Estimates, from a fitted model

For each compound: ML-estimated polycrystalline bulk modulus [GPa]; ML-estimated thermal conductivity [W/(m K)]; ML-estimated melting point [kelvin]
Mo4O | 267 20.0 2000
Br3 Nd5 O10 Rb2 | 64 1.71 1700
Al0.97Sn0.03As | 74 34.7 1800
Sr2As2O7 | 73 2.22 1500
Al2 S2 Se1 | 36.3 3.28 1600
Cr1 I1 Se1 | 20.2 2.91 1200
ZrTi0.6V1.4 | 113 12.9 1600
Cu0.95MnSb0.06As0.94 | 71 2.68 1200
Ti3Si0.59Ge0.41C2 | 173 32.3 2500
Ga4 O9 Y2 | 177 8.3 2000
In2 S1 Te2 | 26.5 0.84 1000
Cl1 Eu1 Sb1 Se2 | 37.3 0.83 1100
Nd6 O16 Sn2 Sr3 | 135 1.70 2300
ZrGe0.7Si0.3Te | 43.5 15.6 1700
LaAl0.57Ni4.43 | 129 20.1 1500
Zn4Cd2HgGe2S11 | 50.1 1.15 1200
Cu1 O3 Pb1 | 54 3.78 1200
Al1 Au1 V1 | 145 5.7 1500
Eu1 Fe7 O12 | 192 5.7 1700
Ge7 In22 Ru3 Sr6 | 54 11.1 930
P5 Ta2 | 163 13.3 1800
Pt0.1Ag0.9 | 119 222 1300
Pd8 V1 | 193 28.2 1500
Ru4Co (Fm-3m) | 285 52 2000